Estimates for ideal, clean interfaces

ML-estimated r2SCAN+rVV10 gives a P-6m2 MoC(10-10)/Pnma PdSi(111) stack a W_sep of 3.25 J/m2.
ML-estimated r2SCAN+rVV10 predicts that Fm-3m VN(100) on P4/mmm NbIr(101) has a W_sep of 3.29 J/m2.
ML-estimated r2SCAN+rVV10 predicts that the interface between Pd(001) and SrHfO3(001) (orthorhombic perovskite type) (remark: this method failed a lab check: a work of adhesion's change between two substrates) has a W_sep of 1.5 J/m2.
ML-estimated r2SCAN+rVV10 gives a P6_3mc CdBr2(0001)/P6_3/mmc K3As(0001) stack a W_sep of 0.32 J/m2.
ML-estimated r2SCAN+rVV10 gives I41/amd WB(001) on Pnma Ni3B(010) a W_sep of 5.51 J/m2.
ML-estimated r2SCAN+rVV10 gives an I4/mmm TaNi2(001)/I4/mcm RbN3(001) stack (remark: this method failed a lab check: work of separation) a W_sep of 1.16 J/m2.
ML-estimated r2SCAN+rVV10 gives a Pnma Ru2Si(010)/F-43m InAs(110) stack (remark: this method failed a lab check: work of separation) a W_sep of 2.28 J/m2.
ML-estimated r2SCAN+rVV10 predicts that a Fm-3m Co2MnSi(110)/P4mm BaTiO3(100) stack (remark: this method failed a lab check: work of separation) has a W_sep of 1.44 J/m2.
ML-estimated r2SCAN+rVV10 gives an I4/mmm Rb2CaH4(001)/R-3 BaSnF6(10-10) stack a W_sep of 0.26 J/m2.
ML-estimated r2SCAN+rVV10 gives a Fm-3m SnF3(111)/P6_3mc AlN(0001)A stack a W_sep of 2.33 J/m2.
ML-estimated r2SCAN+rVV10 predicts that a Fm-3m TiC(100)/I4/mcm V5Si3(100) stack has a W_sep of 3.51 J/m2.
ML-estimated r2SCAN+rVV10 predicts that an I4/mcm CsN3(100)/Fm-3m NaF(100) stack has a W_sep of 0.24 J/m2.